Surrogate-model predictions (not simulated directly)

tungsten digermanide/aluminum antimonide (001) Schottky contact / ML-r2SCAN with HSE06 band edges (remark: this method failed a lab check) / electron barrier 0.96 eV
amorphous Ga94Ti6 oxide / an ML model of a learned potential / density 4.28 g/cm³
C6N6O3 (P6222) / ML-r2SCAN (remark: without LO-TO splitting) / highest zone-center phonon 2421 cm-1
hexagonal lithium peroxide (10-10)/rhombohedral copper gallium oxide (01-12) interface / ML-r2SCAN+rVV10 (remark: this method failed a lab check) / work of separation 0.72 J/m²
cubic LaCd (110)/trigonal CaMg2As2 (10-11) interface / ML-r2SCAN+rVV10 (remark: this method failed a lab check) / work of separation 0.95 J/m²
Cr4FeO15P2Zn (P21/m) / ML-r2SCAN+U / formation energy -2.23 eV/atom
non-crystalline HfYON (27.1 at.% Hf, 10.6 at.% Y, 46.7 at.% O and 15.6 at.% N) / ML-r2SCAN+rVV10 (remark: a learned potential made the glass) / Young's modulus 142 GPa
RaScF5 (P212121), (100) surface, from the bulk band edges / ML-HSE06 / ionization potential 9.57 eV
non-crystalline As-Se-S-Si (32 at.% Se, 21 at.% S and 8 at.% Si, balance As) / ML-r2SCAN+D3 (remark: a learned potential made the glass) / formation energy -0.13 eV/atom
Hg9Ni6Te2Zn (P-4m2) / ML-r2SCAN+rVV10 / bulk modulus 82 GPa
Mg4Cu2ZnSn5 (Pm) / ML-r2SCAN / bulk modulus 59 GPa
cubic gallium phosphide (100)/orthorhombic lanthanum scandate (111) interface / ML-r2SCAN+rVV10 (remark: this method failed a lab check) / work of separation 1.51 J/m²
Pr3SbO7 (Cmcm) / ML-r2SCAN (remark: without LO-TO splitting) / highest zone-center phonon 747 cm-1
HfZrPt2 (Amm2) / ML-r2SCAN / plasma frequency 3.93 eV
ClCuH3O3Zn (P21/m) / ML-r2SCAN+U / hole mass 4.4 m_e
1T-PtTe2 (0001)/tetragonal zirconia (001) interface, lattice match 3 / ML-r2SCAN+rVV10 with HSE06 band edges (remark: this method failed a lab check) / electron barrier 1.51 eV